Estimated by a model fitted to DFT

Calculations on Co2FeAl(110) on top of Dy(10-10) with ML-estimated r2SCAN+rVV10 yield a work of separation of 3.05 J/m².
With ML-estimated r2SCAN+rVV10, we obtain for WB(001) on top of Cu(100) a work of separation of 3.95 J/m².
With ML-estimated r2SCAN+rVV10, we obtain for TiB2(0001) on top of Mg2GeO4(111) (remark: this method failed a lab check: work of separation) a work of separation of 5.12 J/m².
Calculations on Nb5Si3(110) on top of HfSi2(001) with ML-estimated r2SCAN+rVV10 yield a work of separation of 3.53 J/m².
With ML-estimated r2SCAN+rVV10, we obtain for VNi3(101) on top of Ru(0001) a work of separation of 5.28 J/m².
Calculations on K3P(0001) on top of RuGa2(001) with ML-estimated r2SCAN+rVV10 yield a work of separation of 0.85 J/m².
Calculations on ZrIr3(111) on top of Rb2S(111) with ML-estimated r2SCAN+rVV10 (remark: this method failed a lab check: work of separation) yield a work of separation of 1.1 J/m².
Calculations on Fe(110) on top of Zr3AlN(001) with ML-estimated r2SCAN+rVV10 yield a work of separation of 3.84 J/m².
With ML-estimated r2SCAN+rVV10, we obtain for ZrRh3(111) on top of FeP2(010) (remark: this method failed a lab check: work of separation) a work of separation of 4.54 J/m².
Calculations on Au(110) on top of BiInO3(100) with ML-estimated r2SCAN+rVV10 (remark: this method failed a lab check: work of separation) yield a work of separation of 1.08 J/m².
With ML-estimated r2SCAN+rVV10, we obtain for RuB2(100) on top of RbYS2(10-14) (remark: this method failed a lab check: work of separation) a work of separation of 1.31 J/m².
With ML-estimated r2SCAN+rVV10, we obtain for Au(111) on top of ScPt(111) a work of separation of 3.19 J/m².
Calculations on Y2BiO2(101) on top of Mo2C(101) with ML-estimated r2SCAN+rVV10 yield a work of separation of 2.18 J/m².
Calculations on Sn(110) on top of Ti2AlC(0001) with ML-estimated r2SCAN+rVV10 yield a work of separation of 3.26 J/m².
Calculations on I4/mmm La2BiO2(101) on P63/mmc MnSb(10-10) with ML-estimated r2SCAN+rVV10 yield a work of separation of 1.06 J/m².
With ML-estimated r2SCAN+rVV10, we obtain for 6H SiC(0001)B on P63mc AlN(0001)B a work of separation of 3.5 J/m².